B2 HoHg(111)/monoclinic Ga4GeO8(001) interface / ML-r²SCAN+rVV10 with HSE06 band edges (remark: this method failed a lab check; 4f levels left out) / electron barrier: 0.23 eV
R-3c Ti2O3(0001) on Imma MgB7(010) / ML-r²SCAN+rVV10 with HSE06 band edges (remark: this method failed a lab check) / electron barrier: 1.01 eV
Fm-3m Al(110) on R-3c LaAlO3(11-20) / ML-r²SCAN+rVV10 with HSE06 band edges (remark: this method failed a lab check) / electron barrier: 1.18 eV
Cmcm SrSn(010) on F-43m AlSb(111)B / ML-r²SCAN+rVV10 with HSE06 band edges (remark: this method failed a lab check) / electron barrier: 0.91 eV
hexagonal NbN(10-11)/trigonal HfS2(0001) interface / ML-r²SCAN+rVV10 with HSE06 band edges (remark: this method failed a lab check) / electron barrier: 0.20 eV
P6222 NbSi2(0001) on Cmc21 Ge2ON2(100) / ML-r²SCAN+rVV10 with HSE06 band edges (remark: this method failed a lab check) / electron barrier: 1.78 eV
hexagonal C(0001)/rhombohedral ZnPtF6(12-32) interface / ML-r²SCAN+rVV10 with HSE06 band edges (remark: this method failed a lab check) / electron barrier: 0.49 eV
D88 Ti5Si3(0001)/trigonal BaMg2P2(0001) interface / ML-r²SCAN+rVV10 with HSE06 band edges (remark: this method failed a lab check) / electron barrier: 0.14 eV
TiAl3-type NbGa3(101)/cubic PbS(100) interface / ML-r²SCAN+rVV10 with HSE06 band edges (remark: this method failed a lab check) / electron barrier: -0.11 eV
cubic ZrRu(110)/rhombohedral Bi2Se3(0001) interface / ML-r²SCAN+rVV10 with HSE06 band edges (remark: this method failed a lab check) / electron barrier: -0.64 eV
cubic TiN(100)/cubic RuTe2(110) interface / ML-r²SCAN+rVV10 with HSE06 band edges (remark: this method failed a lab check) / electron barrier: -0.21 eV
Im-3m Ta(110) on F-43m ZnS(111)A / ML-r²SCAN+rVV10 with HSE06 band edges (remark: this method failed a lab check) / electron barrier: 1.16 eV
P4/mbm Ta3B2(100) on P21/c HfO2(10-1) / ML-r²SCAN+rVV10 with HSE06 band edges (remark: this method failed a lab check) / electron barrier: 1.48 eV
Fm-3m Cu(111) on F-43m YNiBi(110) / ML-r²SCAN+rVV10 with HSE06 band edges (remark: this method failed a lab check) / electron barrier: 0.14 eV
I4/mcm Ta2Si(112) on I4/mcm AgAuF4(100) / ML-r²SCAN+rVV10 with HSE06 band edges (remark: this method failed a lab check) / electron barrier: 1.03 eV
NaCl-type TbAs(100)/cubic CaF2(111) interface / ML-r²SCAN+rVV10 with HSE06 band edges (remark: this method failed a lab check; 4f levels left out) / electron barrier: 2.82 eV